Compound; Functional; Remark; Result
LaAl₀.₅In₀.₅O₃/lead titanate heterojunction, pseudomorphic on CaZr₀.₅Ge₀.₅O₃(001); an ML model of a dielectric-dependent hybrid with spin–orbit coupling; this method failed a lab check; barrier height for electrons going from LaAl₀.₅In₀.₅O₃ to PbTiO₃ -2.76 eV
lead titanate/K₀.₅Na₀.₅TaO₃ heterojunction, pseudomorphic on SrTiO₃(001); an ML model of a dielectric-dependent hybrid with spin–orbit coupling; this method failed a lab check; barrier height for electrons going from PbTiO₃ to K₀.₅Na₀.₅TaO₃ 0.29 eV
strontium hafnate/yttrium scandate heterojunction, pseudomorphic on SrTiO₃(001); an ML model of a dielectric-dependent hybrid with spin–orbit coupling; this method failed a lab check; barrier height for electrons going from SrHfO₃ to YScO₃ 0.95 eV
β-Al₀.₅Ga₁.₅O₃/β-Al₀.₇₅In₀.₂₅GaO₃ heterojunction, pseudomorphic on β-Al₁.₂₅In₀.₂₅Ga₀.₅O₃(010); an ML model of a dielectric-dependent hybrid with spin–orbit coupling; this method failed a lab check; barrier height for electrons going from β-Al₀.₅Ga₁.₅O₃ to β-Al₀.₇₅In₀.₂₅GaO₃ 0.01 eV
SrTiO3/La0.5Bi0.5Ga0.25Sc0.75O3 on KNbO3(001); an ML model of a dielectric-dependent hybrid with spin–orbit coupling; this method failed a lab check; barrier height for electrons going from SrTiO₃ to La₀.₅Bi₀.₅Ga₀.₂₅Sc₀.₇₅O₃ 1.03 eV
SrSn₀.₇₅Ti₀.₂₅O₃/silver tantalate heterojunction, pseudomorphic on NdGaO₃(001); an ML model of a dielectric-dependent hybrid with spin–orbit coupling; this method failed a lab check; barrier height for electrons going from SrSn₀.₇₅Ti₀.₂₅O₃ to AgTaO₃ -1.21 eV
SrSn₀.₇₅Ti₀.₂₅O₃/sodium tantalate heterojunction, pseudomorphic on NdScO₃(001); an ML model of a dielectric-dependent hybrid with spin–orbit coupling; this method failed a lab check; barrier height for electrons going from SrSn₀.₇₅Ti₀.₂₅O₃ to NaTaO₃ -0.82 eV
β-Al₁.₂₅In₀.₂₅Ga₀.₅O₃/β-AlIn₀.₅Ga₀.₅O₃ heterojunction, pseudomorphic on β-In₀.₂₅Ga₁.₇₅O₃(001); an ML model of a dielectric-dependent hybrid with spin–orbit coupling; this method failed a lab check; barrier height for electrons going from β-Al₁.₂₅In₀.₂₅Ga₀.₅O₃ to β-AlIn₀.₅Ga₀.₅O₃ -0.44 eV
β-In₀.₂₅Ga₁.₇₅O₃/β-Al₁.₂₅Ga₀.₇₅O₃ heterojunction, pseudomorphic on β-Al₀.₂₅In₀.₂₅Ga₁.₅O₃(010); an ML model of a dielectric-dependent hybrid with spin–orbit coupling; this method failed a lab check; barrier height for electrons going from β-In₀.₂₅Ga₁.₇₅O₃ to β-Al₁.₂₅Ga₀.₇₅O₃ 1.45 eV
La₀.₅Bi₀.₅ScO₃/PbZr₀.₅Ge₀.₅O₃ heterojunction, pseudomorphic on PbSnO₃(001); an ML model of a dielectric-dependent hybrid with spin–orbit coupling; this method failed a lab check; barrier height for electrons going from La₀.₅Bi₀.₅ScO₃ to PbZr₀.₅Ge₀.₅O₃ -0.37 eV
β-Al₁.₅In₀.₅O₃/β-AlIn₀.₅Ga₀.₅O₃ heterojunction, pseudomorphic on β-Al₀.₅Ga₁.₅O₃(−201); an ML model of a dielectric-dependent hybrid with spin–orbit coupling; this method failed a lab check; barrier height for electrons going from β-Al₁.₅In₀.₅O₃ to β-AlIn₀.₅Ga₀.₅O₃ -0.73 eV
bismuth scandate/La₀.₅Y₀.₅LuO₃ heterojunction, pseudomorphic on BiScO₃(001); an ML model of a dielectric-dependent hybrid with spin–orbit coupling; this method failed a lab check; barrier height for electrons going from BiScO₃ to La₀.₅Y₀.₅LuO₃ 2.72 eV
β-Al₀.₇₅In₀.₂₅GaO₃/β-Al₁.₅In₀.₅O₃ heterojunction, pseudomorphic on β-Ga₂O₃(001); an ML model of a dielectric-dependent hybrid with spin–orbit coupling; this method failed a lab check; barrier height for electrons going from β-Al₀.₇₅In₀.₂₅GaO₃ to β-Al₁.₅In₀.₅O₃ 0.37 eV
NaSbO3/Sr0.5Pb0.5TiO3 on PbZrO3(001); an ML model of a dielectric-dependent hybrid with spin–orbit coupling; this method failed a lab check; barrier height for electrons going from NaSbO₃ to Sr₀.₅Pb₀.₅TiO₃ 1.38 eV
lanthanum scandate/LaGa₀.₇₅In₀.₂₅O₃ heterojunction, pseudomorphic on CaHfO₃(001); an ML model of a dielectric-dependent hybrid with spin–orbit coupling; this method failed a lab check; barrier height for electrons going from LaScO₃ to LaGa₀.₇₅In₀.₂₅O₃ -0.83 eV
lead titanate/PbSn₀.₅Ti₀.₅O₃ heterojunction, pseudomorphic on CaSnO₃(001); an ML model of a dielectric-dependent hybrid with spin–orbit coupling; this method failed a lab check; barrier height for electrons going from PbTiO₃ to PbSn₀.₅Ti₀.₅O₃ 0.55 eV